Surrogate-model predictions

ZrO2 in P21/c, Zn(i)^+2, monoclinic by estimated r2SCAN → migration barrier 2.15 eV
Si in Fd-3m, interstitially diffusing Fe [+2], diamond-cubic by estimated HSE06 → long-range migration barrier 0.74 eV
GaP in F-43m, Cd_Ga with a neighbouring V_Ga in charge state -4, zinc-blende by ML-r2SCAN → kinetic barrier to long-range diffusion 2.02 eV
Y3Al5O12, As(O) diffusing via V(O) in charge state -1, garnet by estimated HSE06 → activation energy for migration 3.82 eV
MgO in Fm-3m, diffusing Sc interstitials in the +3 charge state, rock-salt by ML-estimated HSE06 → rate-limiting migration barrier 2.35 eV
SiC in P63mc, interstitial N atom carrying total charge +2, 4H by ML-estimated r2SCAN → long-range migration barrier 1.85 eV
ZnO in P63mc, H migration by the interstitial mechanism, wurtzite, charge -1 by ML-r2SCAN → migration barrier 1.02 eV
BAs in F-43m, Ca on interstitial sites, q = +2, zinc-blende by estimated HSE06 → activation energy for migration 2.31 eV
C in Fd-3m, interstitial Ag atoms with charge 0, diamond-cubic by surrogate r2SCAN → diffusion barrier 1.76 eV
In2O3 in Ia-3, migration of interstitial Si, bixbyite, charge 0 by ML-r2SCAN → migration barrier 1.47 eV
GaSb, vacancy-mediated Ti_Ga (V_Ga partner) [-4], zinc-blende by estimated r2SCAN → migration barrier 1.94 eV
Ag in Fm-3m, chromium migration by the vacancy mechanism, fcc, on Ag's site, paired with a vacancy of Ag by ML-predicted r2SCAN → activation energy for migration 0.6 eV
CaF2 in Fm-3m, interstitial S in the 0 charge state, fluorite-type by ML-r2SCAN → migration barrier 0.62 eV
zinc-blende ZnSe, diffusing Pt interstitials in charge state +1 by ML-predicted HSE06 → activation energy for migration 0.42 eV
rock-salt TiC, I_Ti–V_Ti complex by ML-estimated r2SCAN → long-range migration barrier 5.1 eV
NiSi, Co_Si–V_Si complex, orthorhombic by surrogate r2SCAN → diffusion barrier 1.64 eV
BN in P63/mmc, interstitial Pt atom with charge +2, hexagonal by ML-predicted r2SCAN → migration barrier 0.57 eV
germanium, Lu_Ge bound to a nearest-neighbour Ge vacancy with charge -1 by ML-r2SCAN → migration barrier 1.97 eV
monoclinic HfO2, interstitial Au with charge +1 by surrogate r2SCAN → hopping barrier for long-range diffusion 2.43 eV
BeO, Cu(Be) diffusing via V(Be) carrying total charge -4, wurtzite by estimated HSE06 → kinetic barrier to long-range diffusion 1.92 eV
TiO2 in P42/mnm, Au_i in the +2 charge state, rutile by ML-estimated HSE06 → migration barrier 0.74 eV
SiO2, diffusing Br interstitials carrying total charge -1, α-quartz by surrogate HSE06 → rate-limiting migration barrier 0.25 eV
Al2O3 in C2/m, mobile interstitial Mn [+4], θ-phase by estimated HSE06 → activation energy for migration 1.62 eV
LaAlO3 in R-3c, migration of interstitial nitrogen, rhombohedral, charge +1 by surrogate r2SCAN → kinetic barrier to long-range diffusion 1.66 eV